Estimated by a model fitted to DFT

- CaF2 in Fm-3m, N_i interstitial next to a nickel atom at an interstitial site: ML-estimated HSE06 energy released by the reaction N_i(+1) + Ni_i(+2) → N_i–Ni_i(+3) -0.46 eV